All results below come from a machine-learned surrogate that estimates what the named method would give; none is a calculation or measurement. Some random noise has been added.

The estimated HSE06 number for the E$_{bind}$ (neutral defects, positive = bound) of Hf on Ga's site next to interstitial Mn in wurtzite GaN (P63mc) is 0.6 eV.
Estimated HSE06 puts the binding energy (positive if they attract) (between neutral defects) for the complex formed by interstitial Zr and substitutional Sr on the Al site in wurtzite AlN (P6<sub>3</sub>mc, #186) at about 5.0 eV.
Question: For Pd on Mg's site next to interstitial vanadium in MgO (Fm-3m), what is the E_bind for neutral defects (> 0 is attractive) in estimated HSE06? Answer: about 4.7 eV.
Result for the (Liᵢ–Tiᵢ) defect complex in rutile TiO₂, estimated HSE06 level, binding energy Eb for neutral defects (positive means attraction): -0.14 eV.
Turning to the Cr_Zr–Fe_Zr center in ordered Hf0.5Zr0.5O2 (Pc, alloy in an ordered configuration), the estimated HSE06 E_bind (energy cost of separating the pair) for neutral pair from neutral constituents amounts to about 1.39 eV.
When Sr on Al's site next to interstitial Ti in α-Al2O3 (R-3c) is treated with estimated HSE06, the E_bind (energy released on pairing) for neutral pair from neutral constituents is 7.14 eV.
We consider interstitial S next to interstitial W in rutile SnO2 (P42/mnm), for which the estimated HSE06 association energy (neutral defects, energy released on pairing) is 3.2 eV.
In the estimated HSE06 description of a W substitutional on Si complexed with a Be substitutional on Si in 4H-SiC, the pair binding energy (neutral defects, isolated defects minus complex) is about 1.6 eV.
This section concerns interstitial Al next to interstitial O in β-Ga2O3 (C2/m), whose E_b (neutral defects, energy cost of separating the pair) in estimated HSE06 is 3.32 eV.
For the binding energy (positive if they attract) (between neutral defects) of Fe on Mg's site next to interstitial Mn in MgO (Fm-3m), estimated HSE06 yields 3.4 eV.
Question: For a substitutional Sn impurity at the Si site paired with the Zn interstitial in zinc-blende silicon carbide, what is the binding energy of the complex for neutral defects (> 0 is attractive) in estimated HSE06? Answer: about 0.48 eV.
The binding energy (neutral pair from neutral constituents, energy cost of separating the pair) obtained with estimated HSE06 for Na on Sr's site next to interstitial B in tetragonal SrTiO3 (I4/mcm) is 4.2 eV.
For a pair made of chlorine replacing oxygen and interstitial aluminum (Cl$_{\mathrm{O}}$–Al$_{\mathrm{i}}$) in cassiterite (tin dioxide), the binding energy (positive if they attract) (between neutral defects) at the estimated HSE06 level of theory is -0.57 eV.
Property: binding energy of the complex (isolated defects minus complex) for neutral pair from neutral constituents; system: the (Ti_Ga–Agᵢ) defect complex in zincblende gallium arsenide; estimated HSE06 value: 1.1 eV.
With exchange and correlation described by estimated HSE06, the binding energy (positive if they attract) (between neutral defects) for the fluorine–scandium complex (F_i–Sc_i) in c-BN is 5.7 eV.
The binding energy (isolated defects minus complex) for neutral defects for the Sb_O–Cr_i center in corundum (alumina), according to estimated HSE06, is 4.44 eV.
